{"formula": "I4̄3d Cu₁₅Si₄(100)/R3̄m NaHoS₂(101̄4) contact", "xc": "ML-r2SCAN+rVV10 with HSE06 band edges", "remark": "this method failed a lab check; 4f levels left out", "electron barrier [eV]": 0.8}
{"formula": "Sb₃Ti/ZrO₂, interfacial oxygen 4.5 nm⁻²", "xc": "ML-r²SCAN", "remark": "a learned potential made the glass; this method failed a lab check", "effective work function [eV]": 4.3}
{"formula": "BiRhPt₂", "sg": "P4/mmm", "xc": "ML-r²SCAN", "predicted band gap [eV]": 0.0}
{"formula": "Cd₈Se₅O₃", "sg": "I4̄2d", "xc": "ML-r2SCAN and r2SCAN+rVV10", "electronic permittivity": 6.9}
{"formula": "Rh₃Se₈/β-Ga₂O₃(2̄01) interface", "xc": "ML-r²SCAN", "interface energy [J/m²]": 1.5}
{"formula": "elemental tin", "sg": "Fd3̄m", "case": "single scandium impurity atom", "xc": "ML-r²SCAN", "heat of solution from its element [eV]": 0.5}
{"formula": "LaTeHO", "sg": "P1", "xc": "ML-r²SCAN", "formation energy [eV/atom]": -2.1}
{"formula": "Fr5Cs5H4F6", "sg": "C2/m", "xc": "ML-r2SCAN+rVV10", "remark": "without LO-TO splitting", "highest zone-center phonon [cm-1]": 774}
{"formula": "interface of InGaAs (12.5% In) with InAlAs (18.75% In), pseudomorphic on GaAs(001)", "xc": "ML-HSE06 + SOC", "remark": "this method failed a lab check", "hole barrier from the first layer into the second [eV]": 0.4}
{"formula": "Sr₅Al₂Si₃O₁₄", "sg": "P1", "case": "V_O (q = 0), O-rich", "xc": "ML-r²SCAN", "formation energy [eV]": 5.9}
{"formula": "a-Si-Ca-Hf-O-N (cation ratio Si:Ca:Hf = 65:24:11, N/(N+O) = 0.31)", "xc": "an ML model of a learned potential", "density [g/cm³]": 3.4}
{"formula": "interface of AlGaAs (93.75% Al) with InGaP (62.5% In), pseudomorphic on InP(001)", "xc": "ML-HSE06 + SOC", "remark": "this method failed a lab check", "electron barrier from the first layer into the second [eV]": -0.2}
{"formula": "PtGeSe", "sg": "Pca2₁", "case": "F_Se", "xc": "ML-DD-RSH-CAM", "remark": "further charges may be stable", "transition level above valence band (+1/0) [eV]": 0.7}
{"formula": "Cs₃GaSi₅H₃Se₄", "sg": "Pna2₁", "xc": "ML-r2SCANh", "electronic permittivity": 4.4}
{"formula": "La4Fe7Sn7BiAs9", "sg": "P2/m", "xc": "ML-r2SCAN+rVV10", "predicted band gap [eV]": 0.0}
{"formula": "Ti", "sg": "P63/mmc", "case": "dilute Ta solute", "xc": "ML-r²SCAN", "heat of solution from its element [eV]": 0.3}